# Machine-learning estimates for real and hypothetical materials (not simulated directly)

amorphous Ti61Bi39 oxide by ML-DFT-r2SCAN (remark: a learned potential made the glass) -> static dielectric constant 31.6
a-Ta15Ge18Se67 (at.%) by ML-DFT-r2SCAN (remark: a learned potential made the glass) -> static dielectric constant 10.6
a-Ge18Sb29Se53 (at.%) by ML-DFT-r2SCAN (remark: a learned potential made the glass) -> static dielectric constant 21.6
amorphous Al37Si32Hf31 oxide by ML-DFT-r2SCAN (remark: a learned potential made the glass) -> static dielectric constant 9.2
a-Ge41Sb21Te11S27 (at.%) by ML-DFT-r2SCAN (remark: a learned potential made the glass) -> static dielectric constant 25.8
a-Sb55Se45 (at.%) by ML-DFT-r2SCAN (remark: a learned potential made the glass) -> static dielectric constant 34.4
a-Al2O3–MgO–ZrO2–HfO2 (29 mol% Al2O3, 33.5 mol% MgO, 31 mol% ZrO2, 6.5 mol% HfO2) by ML-DFT-r2SCAN (remark: a learned potential made the glass) -> static dielectric constant 13.2
a-Ta2O5–HfO2–Y2O3 (44.8 mol% Ta2O5, 40 mol% HfO2, 15.2 mol% Y2O3) by ML-DFT-r2SCAN (remark: a learned potential made the glass) -> static dielectric constant 18.8
amorphous Nb61Ti30B9 oxide by ML-DFT-r2SCAN (remark: a learned potential made the glass) -> static dielectric constant 23.9
amorphous Ag66Te16Zr12Zn6 oxide by ML-DFT-r2SCAN (remark: a learned potential made the glass) -> static dielectric constant 17.9
a-Zr0.94Si0.06O1.15N0.57 by ML-DFT-r2SCAN (remark: a learned potential made the glass) -> static dielectric constant 26.8
amorphous Ge59Te28S13 by ML-DFT-r2SCAN (remark: a learned potential made the glass) -> static dielectric constant 27.2
a-HfO2–SiO2–Al2O3–Y2O3 (50.3 mol% HfO2, 40.4 mol% SiO2, 7.7 mol% Al2O3, 1.6 mol% Y2O3) by ML-DFT-r2SCAN (remark: a learned potential made the glass) -> static dielectric constant 10.4
a-SrO–HfO2 (61 mol% SrO, 39 mol% HfO2) by ML-DFT-r2SCAN (remark: a learned potential made the glass) -> static dielectric constant 14.5
a-Si0.67B0.33O1.62N0.14 by ML-DFT-r2SCAN (remark: a learned potential made the glass) -> static dielectric constant 3.85
amorphous Zn58Ga20Ge12In10 oxide by ML-DFT-r2SCAN (remark: a learned potential made the glass) -> static dielectric constant 12.3
amorphous Si89Fe11 oxide by ML-DFT-r2SCAN (remark: a learned potential made the glass) -> static dielectric constant 4.15
a-SnO2–WO3 (94 mol% SnO2, 6 mol% WO3) by ML-DFT-r2SCAN (remark: a learned potential made the glass) -> static dielectric constant 14.8
amorphous Mo53Mg31Al16 oxide by ML-DFT-r2SCAN (remark: a learned potential made the glass) -> static dielectric constant 11.0
a-Hf0.7La0.23Si0.07O1.49N0.26 by ML-DFT-r2SCAN (remark: a learned potential made the glass) -> static dielectric constant 20.8
amorphous aluminum zirconium oxynitride (Al0.52Zr0.48O0.944N0.531) by ML-DFT-r2SCAN (remark: a learned potential made the glass) -> static dielectric constant 18.1
a-SiO2–Y2O3–GeO2 (87.5 mol% SiO2, 4.2 mol% Y2O3, 8.3 mol% GeO2) by ML-DFT-r2SCAN (remark: a learned potential made the glass) -> static dielectric constant 4.68
a-Mg40As25Te35 (at.%) by ML-DFT-r2SCAN (remark: a learned potential made the glass) -> static dielectric constant 14.7
amorphous Zn51Si49 oxynitride with 18% N by ML-DFT-r2SCAN (remark: a learned potential made the glass) -> static dielectric constant 8.5